Rough figures, taken from calculations and perturbed at random.

At the approximate HSE06 hybrid DFT level, the (+1/0) thermodynamic transition level above the valence band edge for the Mo–Zn complex (Mo<sub>In</sub>–Zn<sub>In</sub>) in bixbyite indium(III) oxide (Ia-3) (remark: at or just beyond a band edge in HSE06) is 2.4 eV.
For the C–Cu complex (C<sub>O</sub>–Cu<sub>i</sub>) in alpha-quartz silicon dioxide, the approximate r2SCAN meta-GGA (+2/+1) thermodynamic transition level above the valence band edge is about 0.5 eV.
Turning to the F–Sr complex (F<sub>O</sub>–Sr<sub>Hf</sub>) in ordered Hf<sub>0.5</sub>Zr<sub>0.5</sub>O<sub>2</sub> (Pc, an ordered alloy), the approximate PBE0 (-1/-3) thermodynamic transition level above the valence band edge amounts to 5.99 eV.
Here the (+1/0) thermodynamic transition level above the valence band edge for the vacancy–vacancy complex (V<sub>O</sub>–V<sub>O</sub>) in hafnium orthosilicate (I4<sub>1</sub>/amd) is given by approximate HSE06 hybrid DFT as about 4.44 eV.
Result for the Ga–N complex (Ga<sub>Zn</sub>–N<sub>O</sub>) in IGZO (P2/m, an ordered alloy) (remark: Ga_Zn–N_O(+4) may not be converged), approximate r2SCAN meta-GGA level, (+4/+1) thermodynamic transition level above the valence band edge: -0.28 eV.
This section concerns O on P's site next to Te on P's site in zinc-blende GaP (F-43m) (remark: the host may rearrange around O_P–Te_P(0)), whose (+2/0) thermodynamic transition level above the valence band edge in approximate r2SCAN meta-GGA is about 0.4 eV.
With exchange and correlation described by approximate PBE0, the (0/-1) thermodynamic transition level above the valence band edge for the Mg–N complex (Mg<sub>Al</sub>–N<sub>O</sub>) in alpha-aluminum oxide is about 2.09 eV.
We consider the F–N complex (F<sub>O</sub>–N<sub>O</sub>) in A-type lanthana (remark: the host may rearrange around F_O–N_O(+6); F_O–N_O(+6) may not be converged; the host may rearrange around F_O–N_O(+5); F_O–N_O(+5) may not be converged), for which the approximate HSE06 hybrid DFT (+6/+5) thermodynamic transition level above the valence band edge is 1.1 eV.
We consider a vacancy on the Hf sublattice in ordered Hf<sub>0.5</sub>Zr<sub>0.5</sub>O<sub>2</sub> (Pc, an ordered alloy) (remark: v_Hf(0) can rearrange into a lower defect; the host may rearrange around v_Hf(0); the host may rearrange around v_Hf(-1); v_Hf can rearrange into a lower defect), for which the approximate PBE0 (0/-1) thermodynamic transition level above the valence band edge is 1.9 eV.
What does approximate r2SCAN meta-GGA give for the (+1/0) thermodynamic transition level above the valence band edge of Cl on S's site next to Cl on S's site in 2H-MoS2 (P63/mmc)? about 0.72 eV.
With the approximate r2SCAN meta-GGA functional, the (+2/+1) thermodynamic transition level above the valence band edge for As on the In site in zincblende indium(III) phosphide works out to about -0.12 eV.
We report the approximate PBE0 (+1/0) thermodynamic transition level above the valence band edge for the N–H complex (N<sub>O</sub>–H<sub>i</sub>) in periclase (magnesia) as 0.86 eV.
Using approximate HSE06 hybrid DFT, we find that the (+1/0) thermodynamic transition level above the valence band edge for the In–Mg complex (In<sub>Ga</sub>–Mg<sub>Ga</sub>) in monoclinic gallium(III) oxide is 1.02 eV.
According to approximate r2SCAN meta-GGA, the (-2/-3) thermodynamic transition level above the valence band edge for the vacancy–H complex (V<sub>O</sub>–H<sub>i</sub>) in disilicon dinitride oxide (Cmc2<sub>1</sub>) (remark: the host may rearrange around v_O–H_i(-3); at or just beyond a band edge in HSE06) equals about 5.81 eV.
Within the approximate PBE0 approximation, the (-3/-7) thermodynamic transition level above the valence band edge for C on Si's site next to O on N's site in β-Si3N4 (P63/m) (remark: some electrons of C_Si–O_N(-3) may be the host's own; C_Si–O_N(-7) can rearrange into a lower defect; the host may rearrange around C_Si–O_N(-7); C_Si–O_N(-7) may not be converged; some electrons of C_Si–O_N(-7) may be the host's own) takes the value 6.0 eV.
With approximate PBE0, the (+1/0) thermodynamic transition level above the valence band edge for N on O's site next to S on O's site in alpha-quartz SiO2 (P3221) is about 3.69 eV.
Turning to the Al–O complex (Al<sub>La</sub>–O<sub>i</sub>) in hexagonal lanthana, the approximate r2SCAN meta-GGA (0/-2) thermodynamic transition level above the valence band edge amounts to about 1.38 eV.
Our approximate r2SCAN meta-GGA estimate of the (-1/-2) thermodynamic transition level above the valence band edge for B on Mg's site in MgO (Fm-3m) (remark: some electrons of B_Mg(-2) may be the host's own) is about 5.63 eV.
